Machine-learning estimates, not calculations

Compound, Theory, Remark, Result
cubic K2SnCl6(100) on top of rhombohedral B(01-12), ML-estimated r2SCAN+rVV10, -, ideal work of separation (W_sep) 0.64 J m-2
CsCl-type HoRh(110) on top of scheelite ZrGeO4(001), ML-estimated r2SCAN+rVV10, this method failed a lab check: work of separation, ideal work of separation (W_sep) 2.37 J m-2
tetragonal Ti2N(110) on top of hexagonal Tc(0001), ML-estimated r2SCAN+rVV10, -, ideal work of separation (W_sep) 4.46 J m-2
face-centered cubic Au(100) on top of tetragonal SrS2(112), ML-estimated r2SCAN+rVV10, this method failed a lab check: work of separation, ideal work of separation (W_sep) 1.12 J m-2
hexagonal YGa2(0001) on top of hexagonal CuS(0001), ML-estimated r2SCAN+rVV10, -, ideal work of separation (W_sep) 3.98 J m-2
SnO(001) (litharge structure)/Mo(110) interface, ML-estimated r2SCAN+rVV10, this method failed a lab check: a work of adhesion's change between two substrates, separation work 1.73 J m-2
cubic VH2(110) on top of hexagonal CdS(10-10), ML-estimated r2SCAN+rVV10, this method failed a lab check: work of separation, ideal work of separation (W_sep) 1.21 J m-2
orthorhombic BaZnF4(010) on top of orthorhombic AlO2H(100), ML-estimated r2SCAN+rVV10, -, ideal work of separation (W_sep) 0.9 J m-2
body-centered cubic Na(100) on top of cubic BaSnO3(110), ML-estimated r2SCAN+rVV10, this method failed a lab check: work of separation, ideal work of separation (W_sep) 1.23 J m-2
L12 TmIn3(100) on top of monoclinic CuNbO3(110), ML-estimated r2SCAN+rVV10, this method failed a lab check: work of separation, ideal work of separation (W_sep) 1.94 J m-2
orthorhombic WTe2(001) on top of cubic BeSe(111)A, ML-estimated r2SCAN+rVV10, this method failed a lab check: work of separation, ideal work of separation (W_sep) 0.43 J m-2
P63/mmc NiSb(10-10) on Pnma HfSi(001), ML-estimated r2SCAN+rVV10, -, ideal work of separation (W_sep) 1.75 J m-2
P4/nmm BaHfN2(001) on Fm-3m KBr(100), ML-estimated r2SCAN+rVV10, -, ideal work of separation (W_sep) 0.32 J m-2
ε-ZnO2H2(001) on top of ferroelectric orthorhombic HfO2(110), ML-estimated r2SCAN+rVV10, -, ideal work of separation (W_sep) 1.96 J m-2
R-3m Sr2NI(10-14) on P3121 Te(10-10), ML-estimated r2SCAN+rVV10, -, ideal work of separation (W_sep) 0.59 J m-2
P4/mmm TiAlN2(001) [rock salt (100)] on Fm-3m PbTe(100), ML-estimated r2SCAN+rVV10, this method failed a lab check: work of separation, ideal work of separation (W_sep) 0.97 J m-2
tetragonal Mo2N(100) on top of tetragonal NbRu(111), ML-estimated r2SCAN+rVV10, -, ideal work of separation (W_sep) 4.33 J m-2
tetragonal MoSi2(110) on top of rhombohedral Bi3Se4(0001), ML-estimated r2SCAN+rVV10, -, ideal work of separation (W_sep) 1.28 J m-2
Pm-3m HfIr3(100) on P42/n Zr3Si(100), ML-estimated r2SCAN+rVV10, -, ideal work of separation (W_sep) 5.56 J m-2
cubic LaSb(100) on top of body-centered cubic Na(100), ML-estimated r2SCAN+rVV10, -, ideal work of separation (W_sep) 0.54 J m-2
anti-ThCr2Si2-type Gd2BiO2(101) on top of trigonal TiS2(0001), ML-estimated r2SCAN+rVV10, this method failed a lab check: work of separation, ideal work of separation (W_sep) 1.16 J m-2
TiSi2(010) (Cmcm) on top of cubic PtP2(100), ML-estimated r2SCAN+rVV10, this method failed a lab check: work of separation, ideal work of separation (W_sep) 2.87 J m-2
orthorhombic CaTi2O4(010) on top of rhombohedral NiCl2(0001), ML-estimated r2SCAN+rVV10, this method failed a lab check: work of separation, ideal work of separation (W_sep) 0.43 J m-2
cubic SrMg(111) on top of rhombohedral B13C2(0001), ML-estimated r2SCAN+rVV10, -, ideal work of separation (W_sep) 3.73 J m-2
Fm-3m Ca(100) on P6/mmm VB2(10-11), ML-estimated r2SCAN+rVV10, -, ideal work of separation (W_sep) 2.17 J m-2
cubic LaPd3(110) on top of orthorhombic Cr3C2(001), ML-estimated r2SCAN+rVV10, -, ideal work of separation (W_sep) 3.32 J m-2
I4/mmm HfH2(101) on P6/mmm ZrB2(10-11), ML-estimated r2SCAN+rVV10, -, ideal work of separation (W_sep) 3.03 J m-2
I4/mcm Ta5Si3(211) on R-3m YOF(0001), ML-estimated r2SCAN+rVV10, this method failed a lab check: work of separation, ideal work of separation (W_sep) 0.83 J m-2
Si2N2O(010) (sinoite structure)/Mo(110) interface, ML-estimated r2SCAN+rVV10, this method failed its lab check, separation work 2.68 J m-2
Pm-3m RuAl(110) on F-43m InAs(100), ML-estimated r2SCAN+rVV10, this method failed a lab check: work of separation, ideal work of separation (W_sep) 2.39 J m-2
I4/mmm Mn2Au(001) on Pnma Ba3GeO(010), ML-estimated r2SCAN+rVV10, this method failed a lab check: work of separation, ideal work of separation (W_sep) 1.12 J m-2
Fm-3m HfN(100) on Fm-3m LaBi(100), ML-estimated r2SCAN+rVV10, -, ideal work of separation (W_sep) 1.29 J m-2